Estimates for ideal, clean interfaces

ML-estimated r2SCAN+rVV10 predicts that ScPt₃(110) on a TaAs(103) substrate has an interface separation energy of 3.18 J/m^2.